# A fitted model's guesses for known or invented materials

Calculations on Ca3 Cu4 Pd1 Y3 Zn3 (#58) with ML-r2SCAN meta-GGA yield a crystal binding energy relative to isolated atoms of 3.4 eV atom⁻¹.

Calculations on Ba3LaP3 (P21/c) with ML-r2SCAN+rVV10 yield a crystal binding energy relative to isolated atoms of 4.4 eV atom⁻¹.

With ML-r2SCAN+rVV10, we obtain for Be4 Cl12 Cs1 Na3 (#155) a crystal binding energy relative to isolated atoms of 3.7 eV atom⁻¹.

Calculations on ScVY4 (P4/mmm) with ML-r2SCAN meta-GGA yield a crystal binding energy relative to isolated atoms of 4.1 eV atom⁻¹.

Calculations on La2CrTaN5 (P21) with ML-r2SCAN meta-GGA yield a crystal binding energy relative to isolated atoms of 6.1 eV atom⁻¹.

Calculations on Ge1 Mg3 S4 (#221) with ML-r2SCAN+rVV10 yield a crystal binding energy relative to isolated atoms of 4.0 eV atom⁻¹.

With ML-r2SCAN meta-GGA, we obtain for Al5 Zr1 (#12) a crystal binding energy relative to isolated atoms of 4.2 eV atom⁻¹.

Calculations on sinhalite (MgAlO(BO3)) with ML-r2SCAN meta-GGA yield a crystal binding energy relative to isolated atoms of 6.3 eV atom⁻¹.

With ML-r2SCAN+rVV10, we obtain for Ga1 Nb1 S5 W1 (#2) a crystal binding energy relative to isolated atoms of 5.1 eV atom⁻¹.

With ML-r2SCAN+rVV10, we obtain for C10H8N8Pt (C2/c) a crystal binding energy relative to isolated atoms of 5.1 eV atom⁻¹.

With ML-r2SCAN+rVV10, we obtain for Mn1 N2 Si1 (#122) a crystal binding energy relative to isolated atoms of 5.6 eV atom⁻¹.

Calculations on Ag1 Al1 Ba1 (#62) with ML-r2SCAN meta-GGA yield a crystal binding energy relative to isolated atoms of 3.1 eV atom⁻¹.